# Neural-network predictions for known or invented materials

We ran ML-DFT (r2SCAN) on Au7Pd5Ca (Imm2, #44) and found that its ΔE_f is -0.27 eV/atom.
We ran ML-DFT (r2SCAN) on ordered Ti0.875Zr0.125B2 (P6/mmm, #191) and found that its predicted energy band gap is 0.00 eV.
We ran ML-hybrid DFT (HSE06) on MnPo3O8 (Ia-3, #206) and found that its optical dielectric constant is 6.09.
When NiSBr (Pmmn) is calculated with ML-r2SCAN+rVV10, the K_0 is 38.6 GPa.
When the (101) surface of CdInS4 (Imma) is calculated with ML-r2SCAN+rVV10, the vacuum work function is 5.52 eV.
When the 1T-TaS2/ML ZrS3 contact is calculated with ML-r2SCAN+rVV10 with HSE06 band edges (remark: this method failed a lab check), the n-type Schottky barrier height is 0.64 eV.
We ran ML-r2SCAN+rVV10 on Pm-3n Nb3Ge(111) on Cmcm BaCu4S3(010) (remark: this method failed a lab check) and found that its work of separation is 2.20 J m⁻².
When amorphous B43Te26Se31 is calculated with ML-r2SCAN+rVV10 (remark: a learned potential made the glass), the E-modulus is 33.7 GPa.